# A fitted model's guesses for possibly hypothetical materials (not first-principles results)

According to ML-HSE06, Li1 N3 Sn2 in #36 has a predicted E<sub>gap</sub> of 2.02 eV.
At the ML-r²SCAN level, a (011) slab of Li1 O6 Pr2 Ta1 in #14 shows a surface energy of 1.03 J m⁻².
At the ML-r²SCAN level, crystalline Mo3Mg on amorphous ZrO2 with 7 O/nm² between them (remark: a learned potential made the glass; this method failed a lab check) shows an effective workfunction Φ<sub>eff</sub> of 3.83 eV.
At the ML-r²SCAN level, a HfNi<sub>2</sub>Si<sub>2</sub> contact on O-terminated diamond(001) shows an interfacial energy γ of -3.20 J m⁻².
At the ML-HSE06 level, As2 Ca4 Se1 in #166 shows a predicted E<sub>gap</sub> of 1.88 eV.
According to ML-r²SCAN, a neutral Hf monovacancy in Al3 Hf5 N1 in #193 (under hafnium-rich conditions) has a formation energy E<sub>f</sub> of 2.56 eV.
At the ML-r2SCAN+U+rVV10 level, O8 V3 Zn2 in #212 (remark: without LO-TO splitting) shows a top zone-centre optical mode of 776 cm-1.
According to ML-r²SCAN, Ti/Zn site exchange in Ti6 V1 Zn5 in #65 (charge: 0) has an E<sub>f</sub> (close antisite pair) of 0.74 eV.
According to ML-r²SCAN, Ge/Si site exchange in Ge3 Si1 in #115 (charge: 0) has an E<sub>f</sub> (close antisite pair) of -0.06 eV.
At the ML-r2SCAN+rVV10 level, C<sub>14</sub>H<sub>16</sub>FeNp<sub>2</sub>O<sub>6</sub> in #14 shows a modulus of elasticity in shear of 10.8 GPa.
According to ML-r2SCAN+rVV10, monolayer WS2 on Tl(0001) has an unrelaxed work of adhesion of 0.44 J m⁻².
According to ML-PBEsol, Ag2 Ge1 Li1 in #225 has a predicted E<sub>gap</sub> of 0.00 eV.
At the ML-r2SCAN and r2SCAN+rVV10 level, Ba9 In3 P10 Rb3 in #99 shows an optical dielectric constant of 6.91.
According to an ML model of a dielectric-dependent hybrid with spin–orbit coupling, a Ca<sub>0.5</sub>Ba<sub>0.5</sub>TiO<sub>3</sub>/LaY<sub>0.25</sub>Lu<sub>0.75</sub>O<sub>3</sub> heterostructure, strained to BaSnO<sub>3</sub> (001) (remark: this method failed a lab check) has a VBM of Ba<sub>0.5</sub>Ca<sub>0.5</sub>TiO<sub>3</sub> relative to LaLu<sub>0.75</sub>Y<sub>0.25</sub>O<sub>3</sub> of 0.02 eV.
At the ML-r2SCAN+rVV10 level, C<sub>19</sub>H<sub>16</sub>ClNO in #2 shows a conduction-band effective mass of 6.9 m₀.
At the ML-r2SCAN+U level, Co1 F6 Np1 in #166 shows a conduction-band effective mass of 20.6 m₀.
At the ML-r²SCAN level, melt-quenched amorphous (Al<sub>2</sub>O<sub>3</sub>)<sub>0.403</sub>(Y<sub>2</sub>O<sub>3</sub>)<sub>0.277</sub>(HfO<sub>2</sub>)<sub>0.168</sub>(SiO<sub>2</sub>)<sub>0.151</sub> (remark: a learned potential made the glass) shows a low-frequency dielectric constant of 12.4.
At the ML-r2SCAN+rVV10 with HSE06 band edges level, a V(100) contact to 1L MoSe<sub>2</sub> (remark: this method failed a lab check) shows an electron barrier height of 0.97 eV.
According to ML-r²SCAN, Ca2Zn2Nb2O9 in P-3c1 has a predicted E<sub>gap</sub> of 3.83 eV.
At the ML-r²SCAN level, Cu2 Eu1 Ge15 Pd9 Pr6 in #156 shows a modulus of elasticity in shear of 37.7 GPa.
At the ML model of a learned potential level, amorphous S48Ti33Y19 oxide shows a density of 3.63 g/cm³.
According to ML-r2SCAN with HSE06 band edges, Cs on Te's site in Cs2K2TeO5 in P42/mnm (remark: further charges may be stable) has a (+/0) CTL above the VBM of 1.10 eV.
At the ML-r2SCAN+rVV10 with HSE06 band edges level, Fm-3m YP(100) on Pnma BeAl2O4(010) (remark: this method failed a lab check) shows an electron barrier height of 3.59 eV.
At the ML-HSE06 level, a (001) slab of Mg8 N6 Zn1 in #69 (from the bulk band edges) shows a VBM depth below vacuum of 4.13 eV.